Estimated by a model fitted to DFT

{"compound": "α-quartz SiO2", "system": "Mg on Si's site next to P on O's site", "method": "ML-predicted HSE06", "remark": "shallow levels aren't counted", "ε(-2/-3) referenced to the valence band edge [eV]": 6.13}
{"compound": "zircon, ZrSiO4", "system": "C_Si-Ga_Si pair", "method": "ML-predicted HSE06", "remark": "shallow levels aren't counted", "position of the +1/0 level above the VBM [eV]": 0.48}
{"compound": "corundum (Al2O3)", "system": "O_i defect and Re on the Al sublattice side by side", "method": "ML-predicted HSE06", "remark": "shallow levels aren't counted", "ε(0/-1) − E_V [eV]": 4.23}
{"compound": "HfZrO4", "space_group": "Pc", "system": "1NN complex of one Y atom in place of a host Zr atom with an empty Hf lattice site, an ordered alloy", "method": "ML-estimated HSE06", "remark": "shallow levels aren't counted", "location of ε(-1/-2) above the valence band edge [eV]": 1.87}
{"compound": "monoclinic ZrO2", "space_group": "P21/c", "system": "C on Zr's site next to S on O's site", "method": "ML-estimated HSE06", "remark": "shallow levels aren't counted", "E(+6/+4) − E_VBM [eV]": 0.81}
{"compound": "wurtzite BeO", "system": "Ga_Be-V_O complex", "method": "estimated HSE06", "remark": "shallow levels aren't counted", "energy of the +3/+1 transition above the valence band top [eV]": 2.17}
{"compound": "β-Ga2O3", "space_group": "C2/m", "system": "interstitial nitrogen beside a fluorine atom occupying an oxygen site", "method": "ML-HSE06", "remark": "shallow levels aren't counted", "position of the +3/+2 level above the VBM [eV]": 0.89}
{"compound": "4H-SiC", "system": "Al_C-Mg_Si pair", "method": "surrogate HSE06", "remark": "shallow levels aren't counted", "transition level above valence band (-1/-2) [eV]": 2.17}
{"compound": "zinc-blende ZnS", "space_group": "F-43m", "system": "complex of a Fe_Zn substitution and W substituting for Zn", "method": "ML-predicted HSE06", "remark": "shallow levels aren't counted", "transition level above valence band (+1/0) [eV]": 2.05}
{"compound": "hexagonal La2O3", "system": "C_La-Cd_La complex", "method": "ML-predicted HSE06", "remark": "shallow levels aren't counted", "-4/-5 ionization level above the VBM [eV]": 4.5}
{"compound": "β-Si3N4", "system": "titanium replacing a silicon atom beside tin substituting for silicon", "method": "ML-HSE06", "remark": "shallow levels aren't counted", "thermodynamic -1/-2 level above the valence band [eV]": 4.51}
{"compound": "hexagonal BN", "system": "Be_B-Mn_i complex", "method": "ML-HSE06", "remark": "shallow levels aren't counted", "transition level above valence band (0/-1) [eV]": 5.12}
{"compound": "monoclinic HfO2", "space_group": "P21/c", "system": "cadmium atom occupying a hafnium site beside carbon replacing an oxygen atom", "method": "ML-predicted HSE06", "remark": "shallow levels aren't counted", "+4/+2 level, VBM-referenced [eV]": 2.28}
{"compound": "zinc-blende GaAs", "system": "nearest-neighbor pair of a Ti_Ga substitution and an O_As substitution", "method": "ML-estimated HSE06", "remark": "shallow levels aren't counted", "E(+2/+1) − E_VBM [eV]": 0.19}
{"compound": "rutile SnO2", "system": "Lu on Sn's site next to interstitial Mn", "method": "surrogate HSE06", "remark": "shallow levels aren't counted", "transition level above valence band (+2/+1) [eV]": 1.71}
{"compound": "wurtzite AlN", "space_group": "P63mc", "system": "substitutional C on the Al site and one Mn atom in place of a host Al atom side by side", "method": "ML-HSE06", "remark": "shallow levels aren't counted", "transition level above valence band (+2/+1) [eV]": 0.97}
{"compound": "InGaZnO4", "space_group": "P2/m", "system": "one N atom in place of a host O atom directly beside W occupying one Ga site, an ordered alloy", "method": "ML-HSE06", "remark": "shallow levels aren't counted", "thermodynamic +2/+1 level above the valence band [eV]": 2.37}
{"compound": "rhombohedral LaAlO3", "system": "nearest-neighbour pair of interstitial O and the Ti_La substitutional defect", "method": "surrogate HSE06", "remark": "shallow levels aren't counted", "energy of the +3/+2 transition above the valence band top [eV]": 0.44}
{"compound": "tetragonal SrTiO3", "space_group": "I4/mcm", "system": "substitutional In on the Ti sublattice next to a Na atom occupying a Sr site", "method": "estimated HSE06", "remark": "shallow levels aren't counted", "ε(-1/-2) above the valence band maximum [eV]": 0.52}
{"compound": "hafnon, HfSiO4", "system": "La replacing a Si atom beside B at a Si site", "method": "ML-HSE06", "remark": "shallow levels aren't counted", "thermodynamic charge transition level (+2/+1) from the valence band [eV]": 0.52}
{"compound": "anatase TiO2", "system": "nearest-neighbour pair of an extra Ni atom between lattice sites and a vacancy on the O sublattice", "method": "ML-estimated HSE06", "remark": "shallow levels aren't counted", "(+3/+2) level measured from the valence band maximum [eV]": 2.9}
{"compound": "2H-WSe2", "space_group": "P63/mmc", "system": "interstitial O next to interstitial vanadium (V, which isn't a vacancy)", "method": "estimated HSE06 hybrid DFT", "remark": "shallow levels aren't counted", "E(2+/0) - E_VBM [eV]": 0.55}
{"compound": "fluorite CaF2", "system": "C on Ca's site next to Na on Ca's site", "method": "estimated HSE06", "remark": "shallow levels aren't counted", "energy of the -4/-5 transition above the valence band top [eV]": 8.62}
{"compound": "2H-WS2", "system": "B_W-Re_W complex", "method": "estimated HSE06", "remark": "shallow levels aren't counted", "transition level above valence band (0/-1) [eV]": 0.13}
{"compound": "CuAu-I ordered InGaAs₂", "system": "Li interstitial complexed with the vanadium interstitial, ordered alloy", "method": "estimated DFT-HSE06", "remark": "shallow levels aren't counted", "(+2/+3) CTL above the VBM [eV]": 0.01}
{"compound": "fluorite CeO2", "system": "Sc substituting for Ce and one C atom in place of a host O atom on neighbouring sites", "method": "ML-HSE06", "remark": "shallow levels aren't counted", "thermodynamic -1/-2 level above the valence band [eV]": 2.93}
{"compound": "zinc-blende SiGe", "space_group": "F-43m", "system": "Mg_Ge substitutional defect adjacent to Pt at a site normally held by Ge, an ordered alloy", "method": "ML-estimated HSE06", "remark": "shallow levels aren't counted", "transition level above valence band (0/-1) [eV]": 0.28}
{"compound": "tetragonal GeO2", "system": "complex of vanadium in an interstitial position and a Lu substitutional on Ge", "method": "ML-DFT-HSE06", "remark": "shallow levels aren't counted", "(1+/0) thermodynamic transition level above the valence band edge [eV]": 3.16}
{"compound": "diamond cubic Si", "space_group": "Fd-3m", "system": "Li_Si substitution paired with Zn in place of one Si atom", "method": "estimated HSE06", "remark": "shallow levels aren't counted", "transition level for 0/-1 relative to the VBM [eV]": 0.41}
{"compound": "hexagonal GaN", "system": "complex of substitutional tellurium on the nitrogen sublattice and a tellurium atom occupying a nitrogen site", "method": "surrogate HSE06", "remark": "shallow levels aren't counted", "transition level above valence band (+3/+2) [eV]": 0.05}
{"compound": "orthorhombic Si2N2O", "system": "1NN complex of a single Ge atom replacing Si with a single Be atom replacing Si", "method": "ML-HSE06", "remark": "shallow levels aren't counted", "transition level for +1/0 relative to the VBM [eV]": 0.2}
{"compound": "cubic GaSb", "system": "complex of Ti at a site normally held by Ga and substitutional C on the Ga site at nearest-neighbour separation", "method": "ML-predicted HSE06", "remark": "shallow levels aren't counted", "+2/0 level, VBM-referenced [eV]": 0.37}